monoclinic Hf4 O11 Sm2 (C2/c, No. 15), T/K = 300 by ML-DFT-r2SCAN => median mean free path Λ of thermal energy carriers 44 nm
rhombohedral Cl2 Cu3 H6 Ni1 O6 (R$\bar{3}$m, No. 166), T/K = 300 by ML-DFT-r2SCAN => median mean free path Λ of thermal energy carriers 41 nm
rhombohedral Mn2 O24 P6 Sr1 Ti3 (R3, No. 146), T/K = 300 by ML-r2SCAN+U => median mean free path Λ of thermal energy carriers 15.2 nm
cubic Bi1 Sb1 Se1 (P2$_{1}$3, No. 198), T/K = 300 by ML-DFT-r2SCAN => median mean free path Λ of thermal energy carriers 24.6 nm